Machine-learning estimates for possibly hypothetical materials (not first-principles results).

Q: What does ML-r²SCAN with HSE06 band edges give for Zn on Y's site in Y3ZnO7 (P-1) (remark: further charges may be stable)?
A: The (+/0) charge transition level above the VBM is 0.9 eV.

Task: estimate the ML-r²SCAN with HSE06 band edges result for a missing lutetium atom in GeLu$_{4}$O$_{8}$ (P31m, trigonal) (remark: further charges may be stable).
Answer: (+/0) charge transition level above the VBM 0.9 eV

Q: What does ML-hybrid DFT (HSE06) give for a missing indium atom in AgBa$_{2}$InSe$_{4}$ (I-42m, tetragonal) (remark: further charges may be stable)?
A: The (+/0) charge transition level above the VBM is 0.6 eV.

Task: estimate the ML-hybrid DFT (HSE06) result for a missing phosphorus atom in PRhSe (Pbca, orthorhombic) (remark: further charges may be stable).
Answer: (+/0) charge transition level above the VBM 0.8 eV

Task: estimate the ML-r²SCAN with HSE06 band edges result for Sb on Sn's site in Zn2SnO4 (P4122) (remark: further charges may be stable).
Answer: (+/0) charge transition level above the VBM 3.3 eV

Q: What does ML-hybrid DFT (HSE06) give for a missing selenium atom in tungsten triselenide (P-1, triclinic) (remark: further charges may be stable)?
A: The (+/0) charge transition level above the VBM is 0.4 eV.

Q: What does ML-r²SCAN with HSE06 band edges give for substitutional lanthanum on the silver site in Ag$_{2}$AsCuO$_{4}$ (P1, triclinic) (remark: further charges may be stable)?
A: The (+/0) charge transition level above the VBM is 0.9 eV.

Task: estimate the ML-r²SCAN with HSE06 band edges result for Dy on Cu's site in BaCu2O2 (I41/amd) (remark: further charges may be stable; 4f levels left out).
Answer: (+/0) charge transition level above the VBM 2.2 eV

Q: What does ML-hybrid DFT (HSE06) give for substitutional zirconium on the lanthanum site in Cu$_{2}$La$_{2}$O$_{2}$STe (P4mm, tetragonal) (remark: further charges may be stable)?
A: The (+/0) charge transition level above the VBM is 1.6 eV.

Q: What does ML-hybrid DFT (HSE06) give for substitutional antimony on the tin site in beta-NaFeO2-type magnesium tin nitride (remark: further charges may be stable)?
A: The (+/0) charge transition level above the VBM is 2.3 eV.

Q: What does ML-r²SCAN+rVV10 with HSE06 band edges give for substitutional germanium on the strontium site in Bi$_{2}$OSr$_{4}$ (I4mm, tetragonal) (remark: further charges may be stable)?
A: The (+/0) charge transition level above the VBM is 0.1 eV.

Task: estimate the ML-DD-RSH-CAM result for substitutional iodine on the tellurium site in yttrium sesquitelluride (Fddd, orthorhombic) (remark: further charges may be stable).
Answer: (+/0) charge transition level above the VBM 1.3 eV

Q: What does ML-DD-RSH-CAM give for substitutional tantalum on the tin site in ordered CdGe$_{0.5}$Sn$_{0.5}$P$_{2}$ (I-4, tetragonal) (remark: further charges may be stable)?
A: The (+/0) charge transition level above the VBM is 0.9 eV.

Task: estimate the ML-r²SCAN with HSE06 band edges result for magnesium at an interstitial site in germanium (P6$_{3}$/mmc, hexagonal) (remark: further charges may be stable).
Answer: (+/0) charge transition level above the VBM 0.4 eV

Q: What does ML-r²SCAN+rVV10 with HSE06 band edges give for substitutional magnesium on the copper site in emplectite (BiCuS$_{2}$) (remark: further charges may be stable)?
A: The (+/0) charge transition level above the VBM is 1.3 eV.

Q: What does ML-r²SCAN with HSE06 band edges give for a missing sulfur atom in BS$_{6}$Sc$_{3}$ (Cmc2$_{1}$, orthorhombic) (remark: further charges may be stable)?
A: The (+/0) charge transition level above the VBM is 2.4 eV.

Q: What does ML-hybrid DFT (HSE06) give for substitutional manganese on the zirconium site in ordered Zr$_{0.75}$Ti$_{0.25}$O$_{2}$ (I-42m, tetragonal) (remark: further charges may be stable)?
A: The (+/0) charge transition level above the VBM is 1.0 eV.

Q: What does ML-hybrid DFT (HSE06) give for substitutional carbon on the oxygen site in Ag$_{2}$CdO$_{4}$ (I4$_{1}$/a, tetragonal) (remark: further charges may be stable)?
A: The (+/0) charge transition level above the VBM is 1.6 eV.

Q: What does ML-hybrid DFT (HSE06) give for substitutional arsenic on the sulfur site in sodium sulphide (Fm-3m, cubic) (remark: further charges may be stable)?
A: The (+/0) charge transition level above the VBM is 0.8 eV.

Q: What does ML-r²SCAN+rVV10 with HSE06 band edges give for substitutional silicon on the gallium site in ordered Ga$_{0.75}$Al$_{0.25}$As (P-43m, cubic) (remark: further charges may be stable)?
A: The (+/0) charge transition level above the VBM is 1.7 eV.

Q: What does ML-r²SCAN with HSE06 band edges give for a missing oxygen atom in CN$_{5}$O$_{2}$Rb (Cc, monoclinic) (remark: further charges may be stable)?
A: The (+/0) charge transition level above the VBM is 0.9 eV.

Q: What does ML-hybrid DFT (HSE06) give for Sb on Ge's site in CuInGeSe4 (I-4) (remark: further charges may be stable)?
A: The (+/0) charge transition level above the VBM is 0.9 eV.

Q: What does ML-r²SCAN with HSE06 band edges give for a missing oxygen atom in dysprosium niobate (C2/c, monoclinic) (remark: further charges may be stable; 4f levels left out)?
A: The (+/0) charge transition level above the VBM is 3.9 eV.

Task: estimate the ML-DD-RSH-CAM result for substitutional silicon on the boron site in tetragonal potassium tetrahydroborate (remark: further charges may be stable).
Answer: (+/0) charge transition level above the VBM 6.9 eV